Values estimated by a neural network (not simulated directly)

Ga3Zn3Y8La2 (space group Amm2, No. 38) by ML-DFT-r2SCAN -> ρλ figure of merit along the worst transport axis 63 ×10⁻¹⁶ Ω m²
NiFe14CrZnSc (space group Amm2, No. 38) by ML-DFT-r2SCAN -> ρλ figure of merit along the worst transport axis 21.0 ×10⁻¹⁶ Ω m²
ZnIn10Ga5Si4Ni8 (space group R3m, No. 160) by ML-DFT-r2SCAN -> ρλ figure of merit along the worst transport axis 19.1 ×10⁻¹⁶ Ω m²
Sn9In2La3 (space group Immm, No. 71) by ML-DFT-r2SCAN -> ρλ figure of merit along the worst transport axis 33.1 ×10⁻¹⁶ Ω m²
ZnAuCu14 (space group Amm2, No. 38) by ML-DFT-r2SCAN -> ρλ figure of merit along the worst transport axis 9.5 ×10⁻¹⁶ Ω m²
Rh27SnCr3Hf4 (space group Pmma, No. 51) by ML-DFT-r2SCAN -> ρλ figure of merit along the worst transport axis 22.5 ×10⁻¹⁶ Ω m²
Pt3IrHf4 (space group Pmm2, No. 25) by ML-DFT-r2SCAN -> ρλ figure of merit along the worst transport axis 22.2 ×10⁻¹⁶ Ω m²
Pd6CrMg (space group P4/mmm, No. 123) by ML-DFT-r2SCAN -> ρλ figure of merit along the worst transport axis 15.7 ×10⁻¹⁶ Ω m²
Os5PdMg2 (space group Pbam, No. 55) by ML-DFT-r2SCAN -> ρλ figure of merit along the worst transport axis 17.0 ×10⁻¹⁶ Ω m²
Ga2Cu2PtFeTi2 (space group P-3m1, No. 164) by ML-DFT-r2SCAN -> ρλ figure of merit along the worst transport axis 22.2 ×10⁻¹⁶ Ω m²
Zr3Cu3Si3Ni3Ir2 (space group P-4m2) by ML-DFT-r2SCAN -> ρλ figure of merit along the worst transport axis 24.5 ×10⁻¹⁶ Ω m²
Ba3Ca4 (space group I4/mmm) by ML-DFT-r2SCAN -> ρλ figure of merit along the worst transport axis 74 ×10⁻¹⁶ Ω m²